Neural-network predictions

With ML-r2SCAN, we obtain for Ge2Au9 [C2/m, no. 12] a mass density of 15.9 g/cm3. With ML-r2SCAN shifted to the HSE06 gap, we obtain for PdAgNa2F6 [P1, no. 1] an index of refraction at 589 nm of 2.43. Calculations on Tl2Y3Dy12SrS12 [R-3, no. 148] with ML-r2SCAN yield a spectral position of the reflectivity minimum of 442 nm. With ML-r2SCAN + SOC, we obtain for Pt3Cs2O4 [Fmmm, no. 69] a valence-band spin splitting of 0.00 meV. With ML-r2SCAN, we obtain for MgBi2O6 [P-31m, no. 162] a θD (from mean phonon frequency) of 652 K. With ML-r2SCAN, we obtain for AuMn3 [Cmcm, no. 63] an energetic preference for ferromagnetism over the lowest-lying alternative ordering of -190 meV per magnetic atom. Calculations on PtNb2La [P4mm] with ML-r2SCAN yield a Poisson's coefficient ν of 0.352. Calculations on Pt2Nb3 [I4/mmm, no. 139] with ML-r2SCAN yield an RMS Fermi velocity of 5.41 ×10⁵ m/s. Calculations on RhHfC [P21, no. 4] with ML-r2SCAN yield a R(450 nm) of 46.5 %. Calculations on N15H17ClO [P21, no. 4] with ML-r2SCAN + SOC yield a conduction-band spin splitting of 0.0 meV. Calculations on C6H3ClN2O5 [P21, no. 4] with ML-r2SCAN+rVV10 yield a mass density of 1.92 g/cm3. With ML-r2SCAN, we obtain for a neutral O vacancy defect in Ta4TiO12 [I-4, no. 82] a vacancy-induced change in total magnetic moment of 0.103 μB. With ML-r2SCAN, we obtain for Nd3Ge13Ir4Pd3 [Imm2, no. 44] a R(633 nm) of 52.2 %. With ML-r2SCAN, we obtain for Sr2BaGe2O7 [P-421m] an elastic stiffness C44 of 33.5 GPa. Calculations on CoSbF5 [C2/c] with ML-r2SCAN+U yield a max. atomic-sphere spin moment ms of 2.62 μB. With ML-r2SCAN, we obtain for Sr4MnInSi4Ni6Sn4 [Pna21, no. 33] an RMS Fermi velocity of 3.44 ×10⁵ m/s. Calculations on P42/mnm SnO2(100) on Pnnm InS(010) with ML-r2SCAN+rVV10 with HSE06 band edges yield a CBM of SnO2 relative to InS of -1.52 eV. Calculations on Zn5ScNi6 [P2/m, no. 10] with ML-r2SCAN yield a Fermi-level DOS including spin-orbit effects of 0.331 per eV per atom. Calculations on Pd3Co4Sn [R-3m] with ML-r2SCAN yield a R(650 nm) of 64.4 %. Calculations on La2Zr5Sc7Ni7 [P2/m] with ML-r2SCAN yield a lowest bulk plasmon energy of 13.5 eV. Calculations on ScIn2GeTe4 [P2/m] with ML-r2SCAN+rVV10 yield an interband part of Im ε(ω) at a photon energy of 5 eV of 6.20. With ML-r2SCAN, we obtain for Au5Ag5Zn6Ca4 [P63/mcm, no. 193] a minimum unscreened plasma energy over polarizations of 4.01 eV. With ML-r2SCAN, we obtain for Ga3AlTa4Se11 [C2/m, no. 12] a minimum unscreened plasma energy over polarizations of 0.62 eV. With ML-r2SCAN, we obtain for Sc4ZnAlC2 [P-1] an interband part of Im ε(ω) at a photon energy of 1.25 eV of 19.9. With ML-r2SCAN+U and HSE06, we obtain for Ni2W3O8 [P63mc] a thin-film piezo coefficient e31f (max.) of 0.55 C/m². With ML-r2SCAN+rVV10, we obtain for TmO2H [Cmc21, no. 36] a B/G of 1.99. With ML-r2SCAN, against HSE06's band edges, we obtain for a Pd-for-In substitution in InP [P63mc, no. 186] a deepest defect level measured from the nearest band edge of 0.60 eV. Calculations on InGdO3 [Pnma, no. 62] with ML-r2SCAN yield a sum of infrared (IR) band intensities of 3875 km/mol. Calculations on InIrMg2 [Amm2, no. 38] with ML-r2SCAN yield a R(633 nm) of 55.7 %. Calculations on SrPt2In2 [C2/m] with ML-r2SCAN yield a R(450 nm) of 46.9 %. With ML-r2SCAN, we obtain for Ga2ZnRu4Sc [P4/mmm, no. 123] a B/G of 2.35. Calculations on SnMnLu4Ge2O12 [Cm, no. 8] with ML-r2SCAN+U yield an ω_max of 749 cm-1.